Machine-learning estimates, not calculations

{"compound": "quartz-type GeO2", "system": "interstitial B carrying total charge -1", "method": "estimated r2SCAN", "hopping barrier for long-range diffusion [eV]": 2.21}
{"compound": "ZrO2", "system": "Zn on interstitial sites [0], monoclinic", "method": "ML-r2SCAN", "migration enthalpy [eV]": 2.23}
{"compound": "CdTe", "space_group": "F-43m", "system": "Mn_Cd + V_Cd complex with charge -1, zinc-blende", "method": "surrogate HSE06", "migration enthalpy [eV]": 1.48}
{"compound": "Al2O3", "space_group": "R-3c", "system": "Ni hopping via vacancies, corundum, on Al's site, paired with a vacancy of Al, charge -2", "method": "ML-HSE06", "rate-limiting migration barrier [eV]": 2.49}
{"compound": "cubic BN", "system": "La_B-V_B pair in charge state -3", "method": "estimated r2SCAN", "migration barrier [eV]": 4.07}
{"compound": "LiTaO3", "system": "S interstitial carrying total charge -2, rhombohedral", "method": "ML-estimated r2SCAN", "migration barrier [eV]": 1.11}
{"compound": "InP", "space_group": "F-43m", "system": "C_P bound to a nearest-neighbour P vacancy in charge state 0, zinc-blende", "method": "surrogate r2SCAN", "diffusion barrier [eV]": 2.31}
{"compound": "SiC", "space_group": "F-43m", "system": "P migration by the interstitial mechanism, 3C, charge -1", "method": "ML-predicted HSE06", "activation energy for migration [eV]": 1.64}